Machine-learning estimates, not calculations

| compound | symmetry | case | theory | remark | result |
|---|---|---|---|---|---|
| beta-silicon nitride | P63/m, hexagonal | Ca_Si–O_i pair | surrogate HSE06 | shallow levels aren't counted | charge-state transition level (1−/2−) referenced to the VBM 2 eV |
| monoclinic HfO2 | P21/c | As on Hf's site next to Sr on Hf's site | ML-predicted HSE06 | shallow levels aren't counted | charge-state transition level (1+/1−) referenced to the VBM 1.18 eV |
| alpha-quartz SiO2 | P3221 | Al on Si's site next to Cu on Si's site | surrogate HSE06 | shallow levels aren't counted | charge-state transition level (1−/2−) referenced to the VBM 2.76 eV |